crystal & symmetry & system & method & remark & result \\
\hline
SnGa2SrO6 & No. 148 & - & ML-r2SCAN & - & bulk modulus K 118 GPa \\
In2BP3O12 & P63/m & P on B's site & ML-HSE06 & further charges may be stable & acceptor ionization energy (0/-) 5.50 eV \\
Cu5VTaO10 & No. 2 & (111) surface & ML-r2SCAN+U & - & ionization energy 6.59 eV \\
Au5Ca3 & No. 139 & (101) surface & ML-r2SCAN & - & surface energy σ 0.78 J/m2 \\
CsFe3V2O10 & R3 & - & ML-r2SCAN+U & - & E_f -2.02 eV atom⁻¹ \\
Ni2Cu4Ga6Sc8Hf & No. 166 & - & ML-r2SCAN & - & bulk modulus K 105 GPa \\
Fm-3m Ca (100) on P6_3/mmc CaIn2P2 (10-10) & - & - & ML-r2SCAN+rVV10 with HSE06 band edges & this method failed a lab check & n-type SBH 1.02 eV \\
Ag2TeO5 & No. 9 & - & ML-r2SCANh & - & high-frequency dielectric constant 7.68 \\